Machine-learning estimates, not calculations

formula & case & method & remark & ε(-2/-3) referenced to the valence band edge [eV] \\
\hline
polar orthorhombic HfO2 & Ti occupying one Hf site as a nearest neighbour of a single Be atom replacing Hf & surrogate HSE06 & shallow levels aren't counted & 4.16 \\